# ML estimates

Formula & Symmetry & Method & Result \\
\hline
rhombohedral MoS$_{2}$ (0001)/cubic BaSnO$_{3}$ (110) interface, coincidence cell 2 & - & ML-r²SCAN+rVV10 with HSE06 band edges & CBO (film − the substrate) 0.9 eV \\
rhombohedral KYS$_{2}$ (10$\bar{1}$4)/tetragonal Ga$_{2}$AsP (100) [zincblende (110)] interface, coincidence cell 2 & - & ML-r²SCAN+rVV10 with HSE06 band edges & CBO (film − the substrate) 0.0 eV \\
Ti6InSn & Pm-3 & ML-DFT-r2SCAN & unscreened free-electron (Drude) plasma energy 2.6 eV \\
MgZr18PdPt2Au2 & R-3 & ML-DFT-r2SCAN & absorption cross section per unit volume of a small sphere in water from 400 to 700 nm 15 μm²/μm³ \\